Machine-learning estimates, not calculations

crystal & symmetry & system & method & result \\
\hline
YF3 & Pnma & Hf migration by the interstitial mechanism, orthorhombic, charge 0 & surrogate r2SCAN & hopping barrier for long-range diffusion 1.14 eV \\
quartz-type GeO2 & - & B on interstitial sites with charge +3 & estimated r2SCAN & hopping barrier for long-range diffusion 0.82 eV \\
monoclinic HfO2 & - & As on the O site paired with a O vacancy [+1] & ML-predicted HSE06 & migration barrier 2.9 eV \\
InGaZnO4 & P2/m & interstitial Ta atoms in charge state +3, ordered crystalline & estimated r2SCAN & migration energy 1.17 eV \\
wurtzite ZnO & - & diffusing Ni interstitials [+3] & surrogate r2SCAN & migration barrier 0.93 eV \\
CdTe & - & Mo interstitial [+3], zinc-blende & ML-predicted r2SCAN & activation energy for migration 1.15 eV \\
Ga2O3 & C2/m & mobile interstitial He [0], β-phase & ML-predicted r2SCAN & long-range migration barrier 0.38 eV \\
θ-Al2O3 & - & Si on interstitial sites carrying total charge +2 & surrogate r2SCAN & migration barrier 1 eV \\
Sc2O3 & - & Ag_i(+2), bixbyite & estimated r2SCAN & migration barrier 1.49 eV \\
SiC & P63mc & W_C + V_C complex in the -2 charge state, 4H & ML-estimated r2SCAN & migration barrier 4.05 eV \\
rock-salt TiN & - & K_N–V_N complex & estimated r2SCAN & activation energy for migration 3.72 eV \\
monoclinic ZrO2 & - & Al_Zr with a neighbouring V_Zr [-5] & surrogate r2SCAN & energy barrier for diffusion (excluding formation) 2.22 eV \\